Ir2LiSb2 (I4/mmm, tetragonal); ML-r2SCAN meta-GGA; interband ε2 (3 eV) 11.2
C6H14Cl6N2Pd (R-3m); ML-r2SCAN + SOC; conduction spin splitting 0.0 meV
BrFHg (P4/nmm, tetragonal); ML-r2SCAN meta-GGA; hole mass (in the ab plane) 1.27 m_e
Ba4CaMg (P4/mmm, tetragonal); ML-r2SCAN meta-GGA; interband ε2 (1.5 eV) 12.5
tetragonal AlGaAs2 (100) [zincblende (110)] with a hexagonal AlN (10-10) overlayer; ML-r2SCAN+rVV10; interface dipole -0.70 eV
Cu4RhSc (F-43m, cubic); ML-r2SCAN meta-GGA; permittivity at 633 nm (ε1) -0.4
Ag2O9Ti4 (C2/m, monoclinic), neutral O vacancy, O-rich; ML-r2SCAN meta-GGA; change of net moment 0.01 μB
CuMn4Nb5 (P-3m1, trigonal); ML-r2SCAN meta-GGA; resistivity times mean free path 18.2 ×10⁻¹⁶ Ω m²